Estimated by a model fitted to DFT

m-O₂Zr, nearest-neighbor B_Zr–Ta_Zr pair / surrogate HSE (remark: shallow levels aren't counted) / charge-state transition level (1-/2-) referenced to the VBM 4.92 eV
GaN, nearest-neighbor Mn_Ga–Y_Ga pair / surrogate HSE / complex binding energy for Fermi level at the conduction band minimum (positive if bound) 0.08 eV
alpha-Al₂O₃, nearest-neighbor Ge_Al–Te_O pair / ML-HSE / complex binding energy for (Ge_Al–Te_O) (q = -3) from Ge_Al (q = -3) + Te_O (q = 0) (positive if bound) 1.26 eV
3C-CSi, nearest-neighbor B_C–Be_Si pair / ML-estimated HSE / complex binding energy for (B_C–Be_Si) (q = -1) from B_C (q = 0) + Be_Si (q = -1) (positive if bound) 1.58 eV
β-Ga₂O₃ (C2/m, no. 12), nearest-neighbor Ca_Ga–Y_Ga pair / surrogate HSE / complex binding energy for (Ca_Ga–Y_Ga) (q = 0) from Ca_Ga (q = 0) + Y_Ga (q = 0) (positive if bound) 0.09 eV
rhombohedral AlLaO₃, nearest-neighbor B_Al–Naᵢ pair / ML-estimated HSE (remark: shallow levels aren't counted) / charge-state transition level (3+/2+) under the CBM 5.26 eV
beta-N₄Si₃ (P6₃/m, no. 176), nearest-neighbor C_Si–Crᵢ pair / estimated HSE (remark: shallow levels aren't counted) / charge-state transition level (1+/0) referenced to the VBM 2.65 eV
m-HfO₂, nearest-neighbor Mg_Hf–Te_O pair / ML-predicted HSE (remark: shallow levels aren't counted) / charge-state transition level (6+/4+) under the CBM 5.09 eV